# Output of a DFT surrogate for possibly hypothetical materials

Q: What does ML-r2SCAN meta-GGA give for a Zr2Si/GaN(000-1) Schottky junction?
A: The γ_int is -1.06 J/m^2.

Q: What does ML-r2SCAN meta-GGA give for a Hf5Si3/Si(100) Schottky junction, with P segregation?
A: The γ_int is 0.80 J/m^2.

Task: estimate the ML-r2SCAN meta-GGA result for NbN on AlP(110).
Answer: γ_int 0.54 J/m^2

Q: What does ML-r2SCAN meta-GGA give for a NiGa/GaP(110) Schottky junction?
A: The γ_int is 1.00 J/m^2.

Task: estimate the ML-r2SCAN meta-GGA result for a TiNi/InP(100) Schottky junction.
Answer: γ_int -0.43 J/m^2

Q: What does ML-r2SCAN meta-GGA give for a NbAu2/AlGaN2(0001) Schottky junction?
A: The γ_int is 1.45 J/m^2.

Q: What does ML-r2SCAN meta-GGA give for ScPd3 on SiGe(110)?
A: The γ_int is 0.08 J/m^2.

Q: What does ML-r2SCAN meta-GGA give for an Er5Si3/Si(100) Schottky junction, with Hf segregation?
A: The γ_int is 0.47 J/m^2.